1. CsNa3FPO4 (Pna2_1, No. 33): ML-DFT-r2SCAN (remark: without LO-TO splitting) maximum zone-center phonon frequency (no LO-TO splitting) 1028 cm^-1
2. LuMgRbO3 (P2_13, No. 198): ML-DFT-r2SCAN (remark: without LO-TO splitting) maximum zone-center phonon frequency (no LO-TO splitting) 671 cm^-1
3. FeGeIrO6 (P-31c, No. 163): ML-DFT-r2SCAN (remark: without LO-TO splitting) maximum zone-center phonon frequency (no LO-TO splitting) 709 cm^-1
4. K2CdSiO4 (Pca21): ML-DFT-r2SCAN (remark: without LO-TO splitting) maximum zone-center phonon frequency (no LO-TO splitting) 960 cm^-1
5. FeP4O12 (P-1): ML-DFT-r2SCAN (remark: without LO-TO splitting) maximum zone-center phonon frequency (no LO-TO splitting) 1283 cm^-1
6. Pd3B7O13Br (R3, No. 146): ML-DFT-r2SCAN (remark: without LO-TO splitting) maximum zone-center phonon frequency (no LO-TO splitting) 1316 cm^-1
7. Lu2CaO4 (Cmcm, No. 63): ML-DFT-r2SCAN (remark: without LO-TO splitting) maximum zone-center phonon frequency (no LO-TO splitting) 626 cm^-1
8. V2CoS4 (C2/m, No. 12): ML-DFT-r2SCAN (remark: without LO-TO splitting) maximum zone-center phonon frequency (no LO-TO splitting) 384 cm^-1